Machine-learning estimates, not calculations

Calculations on cadmium substituting for gallium paired with tin at a gallium site in β-Ga2O3 (C2/m) with ML-estimated HSE06 yield an energy lowering upon pairing, Cd_Ga(0) + Sn_Ga(+1) → Cd_Ga–Sn_Ga(+1) of 0.1 eV.

With surrogate HSE06, we obtain for one N atom in place of a host O atom immediately neighbouring substitutional P on the La site in A-type La2O3 a binding energy associated with N_O(+2) + P_La(+2) → N_O–P_La(+4) of 0.8 eV.

With ML-estimated HSE06, we obtain for Cl on Sb's site next to Re on Ga's site in zinc-blende GaSb (F-43m) (remark: shallow levels aren't counted) a +2/+1 level, VBM-referenced of 0.2 eV.

With ML-estimated HSE06, we obtain for C at an interstitial site adjacent to Zr on the Al sublattice in wurtzite AlN (P63mc) an association energy for Zr_Al(+1) + C_i(0) → Zr_Al–C_i(+1) of 0.85 eV.

With ML-estimated HSE06, we obtain for the Si-on-Zr substitution with the As-on-O substitution as its nearest neighbour in Hf0.5Zr0.5O2 in hafnia's polar orthorhombic form, with Hf and Zr in alternate (001) planes (remark: shallow levels aren't counted) a ε(+1/-1) measured down from the conduction band edge of 2.86 eV.

Calculations on the Mo_Hf-Sc_Hf complex in m-HfO2 with ML-estimated HSE06 yield a binding energy (positive if they attract) (between neutral defects) of 2.97 eV.

With ML-predicted HSE06, we obtain for the Mg_C substitutional defect and a single N atom replacing C side by side in 4H-SiC a binding energy (attraction positive) for Mg_C(0) + N_C(+1) → Mg_C–N_C(+1) of 0.71 eV.

Calculations on a single Mg atom replacing Si adjacent to a single Br atom replacing N in beta-Si3N4 (P63/m) with ML-estimated HSE06 (remark: shallow levels aren't counted) yield a +2/+1 thermodynamic level below the CBM of 5.63 eV.